Machine-learning estimates, not calculations

orthorhombic PdGe (101) covered by fcc Cu (111) by ML-r2SCAN+rVV10 => W<sub>sep</sub> 2.76 J/m²
cubic CdTe (100) covered by cubic SrMg (100) by ML-r2SCAN+rVV10 (remark: this method failed a lab check: work of separation) => W<sub>sep</sub> 1.41 J/m²
P-3m1 SrMg2N2(10-11) on Fm-3m Li2O(111) by ML-r2SCAN+rVV10 => W<sub>sep</sub> 0.61 J/m²
cubic InSb (100) covered by trigonal SiTe<sub>2</sub> (0001) by ML-r2SCAN+rVV10 (remark: this method failed a lab check: work of separation) => W<sub>sep</sub> 0.39 J/m²
Ni (111) bonded to rutile-type TiO<sub>2</sub> (100) by ML-r2SCAN+rVV10 (remark: this method failed a lab check: a work of adhesion's change between two substrates) => W<sub>sep</sub> 1.05 J/m²
monoclinic MoO<sub>2</sub> (010) covered by hexagonal Ru<sub>2</sub>B<sub>3</sub> (10-12) by ML-r2SCAN+rVV10 => W<sub>sep</sub> 2.35 J/m²
rhombohedral Bi<sub>2</sub>Te<sub>3</sub> (0001) covered by orthorhombic Sb<sub>2</sub>S<sub>3</sub> (100) by ML-r2SCAN+rVV10 => W<sub>sep</sub> 0.21 J/m²
orthorhombic BaCO<sub>3</sub> (101) covered by cubic ScS (100) by ML-r2SCAN+rVV10 (remark: this method failed a lab check: work of separation) => W<sub>sep</sub> 0.69 J/m²
hexagonal BaAgP (0001) covered by rhombohedral KDyS<sub>2</sub> (0001) by ML-r2SCAN+rVV10 => W<sub>sep</sub> 1.01 J/m²
rhombohedral RbErO<sub>2</sub> (0001) covered by rhombohedral PtTe (0001) by ML-r2SCAN+rVV10 (remark: this method failed a lab check: work of separation) => W<sub>sep</sub> 0.36 J/m²
cubic MnO (100) covered by cubic HfN (100) by ML-r2SCAN+rVV10 (remark: this method failed a lab check: work of separation) => W<sub>sep</sub> 3 J/m²
hexagonal Dy (10-11) covered by tetragonal MoO<sub>2</sub> (001) by ML-r2SCAN+rVV10 => W<sub>sep</sub> 3.87 J/m²
TaN (11-20) (P-62m) covered by rhombohedral Pt<sub>3</sub>Te<sub>4</sub> (0001) by ML-r2SCAN+rVV10 => W<sub>sep</sub> 0.47 J/m²
rhombohedral AgScO<sub>2</sub> (01-12) covered by orthorhombic InBr (010) by ML-r2SCAN+rVV10 => W<sub>sep</sub> 0.56 J/m²
P4/mmm CoPt(001) on P3121 BeF2(10-10) by ML-r2SCAN+rVV10 (remark: this method failed a lab check: work of separation) => W<sub>sep</sub> 0.75 J/m²
cubic BaO (100) covered by rutile RuO<sub>2</sub> (110) by ML-r2SCAN+rVV10 (remark: this method failed a lab check: work of separation) => W<sub>sep</sub> 0.96 J/m²
monoclinic ZnSiO<sub>3</sub> (110) covered by bcc Mo (110) by ML-r2SCAN+rVV10 (remark: this method failed a lab check: work of separation) => W<sub>sep</sub> 1.99 J/m²
I4/mmm La2BiO2(103) on F-43m TbNiSb(110) by ML-r2SCAN+rVV10 (remark: this method failed a lab check: work of separation) => W<sub>sep</sub> 1.37 J/m²
rhombohedral BiAlO<sub>3</sub> (11-20) covered by orthorhombic ScSi (010) by ML-r2SCAN+rVV10 (remark: this method failed a lab check: work of separation) => W<sub>sep</sub> 2.76 J/m²
Ni (111) bonded to NiSi (210) by ML-r2SCAN+rVV10 (remark: this method has passed no lab check, and failed one on pairs that react) => W<sub>sep</sub> 3.79 J/m²
orthorhombic LiC (101) covered by cubic La (111) by ML-r2SCAN+rVV10 (remark: this method failed a lab check: work of separation) => W<sub>sep</sub> 1.34 J/m²
orthorhombic Li<sub>2</sub>PdO<sub>2</sub> (001) covered by anti-Ruddlesden–Popper Ca<sub>4</sub>Bi<sub>2</sub>O (001) by ML-r2SCAN+rVV10 => W<sub>sep</sub> 0.71 J/m²
Au (111) bonded to TiC (001) by ML-r2SCAN+rVV10 (remark: this method has passed no lab check, and failed one on pairs that react) => W<sub>sep</sub> 1.82 J/m²
CsCl-type PrCd (100) covered by tetragonal Nb<sub>5</sub>Se<sub>4</sub> (110) by ML-r2SCAN+rVV10 => W<sub>sep</sub> 1.75 J/m²
tetragonal SnO (001) covered by defect chalcopyrite ZnAl<sub>2</sub>Se<sub>4</sub> (100) by ML-r2SCAN+rVV10 => W<sub>sep</sub> 0.23 J/m²
monoclinic TaON (100) covered by cubic LaZn (110) by ML-r2SCAN+rVV10 (remark: this method failed a lab check: work of separation) => W<sub>sep</sub> 1.83 J/m²
R-3m SnSb2Te4(0001) on Pnma Cd2GeAs4(100) by ML-r2SCAN+rVV10 => W<sub>sep</sub> 0.39 J/m²
Pna21 ZnSiN2(100) on I41/amd YVO4(110) by ML-r2SCAN+rVV10 => W<sub>sep</sub> 1.33 J/m²
Cu<sub>3</sub>Au (111) bonded to MoSi<sub>2</sub> (101) by ML-r2SCAN+rVV10 (remark: this method has passed no lab check, and failed one on pairs that react) => W<sub>sep</sub> 3.15 J/m²
orthorhombic Nb<sub>5</sub>B<sub>6</sub> (010) covered by AuCu3-type TmIn<sub>3</sub> (100) by ML-r2SCAN+rVV10 => W<sub>sep</sub> 3.92 J/m²
orthorhombic PtSi (100) covered by α-Ga (111) by ML-r2SCAN+rVV10 => W<sub>sep</sub> 2.29 J/m²
tetragonal AlInP<sub>2</sub> (100) [zincblende (110)] covered by cubic BP (110) by ML-r2SCAN+rVV10 => W<sub>sep</sub> 1.64 J/m²